| compound | space group | system | method | result |
|---|---|---|---|---|
| BaGe2O8S | Pnma | - | ML-r²SCAN + SOC | conduction spin splitting 0.0 meV |
| NaNi4Al2 intermetallic | I4/mcm | neutral vacant nickel site (Va_Ni), Ni-rich | ML-DFT-r2SCAN | unrelaxed formation energy 1.22 eV |